At the ML-r2SCAN level, a neutral cesium monovacancy in CsB4O6 (Pbam) (Cs-rich) shows an energy of formation of 4.4 eV.
At the ML-r2SCAN level, VO(PO4) (Pnma) (remark: without LO-TO splitting) shows a highest phonon wavenumber at q = 0 (without LO–TO splitting) of 1212 cm⁻¹.
At the ML-HSE06 level, TiPb2O6 (titanium lead oxide) (Aea2) shows an electronic dielectric constant of 5.8.
At the ML-r2SCAN+rVV10 with HSE06 band edges level, Pm-3m FeNi3(100) on I4/mmm Ba2ZrO4(001) (remark: this method failed a lab check) shows a Schottky barrier to the conduction band of 1.0 eV.
At the ML-r2SCAN+rVV10 level, CuPd(110) on GeO2(100) (rutile structure) (remark: this method failed a lab check) shows an interfacial work of separation of 0.7 J m-2.
According to ML-r2SCAN, a neutral hafnium monovacancy in Hf5S6 (hafnium sulfide) (P-31c) (Hf-rich) has an energy of formation of 0.9 eV.
According to ML-r2SCAN, amorphous Al2O3 with a crystalline Zr3ScN4 metal gate, with 2 interfacial O atoms per nm² (remark: a learned potential made the glass; this method failed a lab check) has an effective work function of 3.9 eV.
According to ML-r2SCAN+rVV10 with HSE06 band edges, a barium monovacancy in Ba2GaGeN (P21/m) (remark: further charges may be stable) has a (0/-) thermodynamic transition level above the valence band edge of 0.0 eV.
According to ML-r2SCAN+rVV10, Cs4Li5PuH6Br6 (C2/m) has an electron effective mass of 24 mₑ.
At the ML-r2SCAN+U level, Y2InFeO6 (yttrium indium iron oxide) (P-1) shows an effective hole mass of 5 mₑ.
According to ML-r2SCAN with HSE06 band edges, a hafnium monovacancy in HfSnP2O7 (Pmc21) (at the allowed chemical potentials that minimize its formation energy) (remark: further charges may be stable) has a formation energy ΔEf with the Fermi level at the center of the bandgap of 2.2 eV.
At the ML-r2SCAN+rVV10 level, Be6ZnCd3Te10 (Cc) shows an effective hole mass of 0.6 mₑ.
According to ML-r2SCAN, ThRhC2 (P41) has a shear modulus μ of 70 GPa.
According to ML-r2SCAN, the (110) surface of Si2GeBiPt10 (P4/mmm) has a surface energy per unit area of 1.3 J m-2.
At the ML-r2SCAN+rVV10 on a learned potential's paths level, oxygen vacancy (v_O) diffusion in BaTaVO6 (barium tantalum vanadium oxide) (Immm) (ion charge: -2, path: the easiest) shows a migration energy ΔEm of 0.6 eV.
According to ML-r2SCAN, an isolated Au impurity in Fe (P63/mmc) has a heat of solution ΔH_sol from the pure element of 0.8 eV.
According to ML-r2SCAN+rVV10, a-Si77B8N15 (at.%, density 2.412 g/cm³) (remark: a learned potential made the glass) has a Young's modulus of elasticity of 131 GPa.
According to ML-r2SCAN+rVV10, C13H14I2CoN2 (P-1) (remark: without LO-TO splitting) has a highest phonon wavenumber at q = 0 (without LO–TO splitting) of 3232 cm⁻¹.
At the ML-r2SCAN+rVV10 level, amorphous Si56B44 oxynitride with 20% N (remark: a learned potential made the glass) shows a mass density (ρ) of 2.2 g/cm^3.
According to ML-r2SCAN, PScS2 (Pna21) has an electron effective mass of 1.0 mₑ.
According to ML-r2SCAN, YPS4 (I41/acd) has an estimated energy gap of 2.6 eV.
At the ML-r2SCAN with HSE06's shift level, amorphous Sb48Ga26Te26 (remark: a learned potential made the glass; this method failed a lab check) shows an estimated Tauc gap of 0.4 eV.
At the ML-r2SCAN level, BaGa2Si6P8 (Cmc21) shows an electron effective mass of 0.5 mₑ.
At the ML-r2SCAN+D3 level, amorphous Ga10Si5Te69S16 (remark: a learned potential made the glass) shows an estimated band gap Eg excluding band-tail states of 1.0 eV.
According to ML-r2SCAN, the (010) surface of CoPt2Zn (Cmmm) has an electron work function of 4.6 eV.
At the ML model of the study of a defect (r2SCAN, against HSE06's band edges) level, an interstitial sodium atom in CuGaOS (P21/c) (remark: further charges may be stable) shows an energy of formation of the defect with the Fermi energy at the gap centre, in the growth limit that favours it of 1.5 eV.
At the ML-B3LYP level, ordered Mg0.5Hg0.5S (P-4m2) shows an electronic dielectric constant of 5.3.
At the ML-r2SCAN level, Ag2TaNbO6 (silver tantalum niobium oxide) (P4/mmm) (temperature: 300) shows a directionally averaged lattice thermal conductivity κl at 300 K for a monoisotopic composition (Peierls–Boltzmann equation, r2SCAN) of 4 W/(m K).
At the ML-HSE06 level, Cl on O's site in BaZn2O3 (Immm) (remark: further charges may be stable) shows a (+/0) thermodynamic transition level above the valence band edge of 3.2 eV.
According to ML-r2SCAN, the (11-24) facet of Zr-Pt-Ga compound ZrPt4Ga6 (P-6m2) has an electron work function of 4.4 eV.
According to ML-r2SCAN+rVV10, amorphous In67Zn24W9 oxide (remark: a learned potential made the glass) has a formation energy per atom (E_form) of -1.8 eV atom⁻¹.
According to ML-r2SCAN with hybrid band edges, GaN with an amorphous Ga0.9Ta0.1O1.6 overlayer (remark: a learned potential made the glass; this method failed a lab check) has an electron injection barrier of 0.7 eV.